Approximate values from a learned model for materials that may not exist (not simulated directly).

When W$_2$Hg$_2$CuMn$_3$O$_{15}$ (space group No. 2) is calculated with ML-r2SCAN+U, the hole mass is 8 m_e.
We ran ML-r²SCAN on Cs$_2$O$_2$Br (space group No. 12) and found that its hole mass is 10 m_e.
When Cs2Zn2OS2 (space group C2/m) is calculated with ML-r²SCAN, the hole mass is 1.9 m_e.
We ran ML-r²SCAN on ZnHgNa2F6 (space group Ama2, #40) and found that its hole mass is 2.7 m_e.
When Ca$_2$AgRbBr$_6$ (space group No. 146) is calculated with ML-r2SCAN+rVV10, the hole mass is 8 m_e.
We ran ML-r²SCAN on NbMg$_2$O$_3$N (space group No. 71) and found that its hole mass is 0.7 m_e.
We ran ML-r2SCAN+rVV10 on Rb3Ba2NpS6 (space group C2/m) and found that its hole mass is 10 m_e.
When KSi$_3$HC$_3$N$_6$O$_8$ (space group No. 2) is calculated with ML-r²SCAN, the hole mass is 15 m_e.
We ran ML-r²SCAN on AlSr$_2$SbSe$_5$ (space group No. 59) and found that its hole mass is 1.0 m_e.
When Nb$_8$Ti$_3$Zr$_3$Ba$_2$O$_{34}$ (space group No. 2) is calculated with ML-r²SCAN, the hole mass is 8 m_e.
We ran ML-r²SCAN on Nb$_2$Mg$_2$O$_7$ (space group No. 14) and found that its hole mass is 3 m_e.
When ScAlSiO5 (space group Pna21) is calculated with ML-r²SCAN, the hole mass is 5 m_e.
When CdHgAsI (space group No. 33) is calculated with ML-r2SCAN+rVV10, the hole mass is 0.7 m_e.
We ran ML-r2SCAN+rVV10 on RbC$_4$O$_3$SF$_9$ (space group No. 5) and found that its hole mass is 15 m_e.
We ran ML-r2SCAN+rVV10 on Cs2K2Pu2USe14 (space group C2/m) and found that its hole mass is 4 m_e.
We ran ML-r2SCAN+U on PbNiO$_2$ (space group No. 1) and found that its hole mass is 2.8 m_e.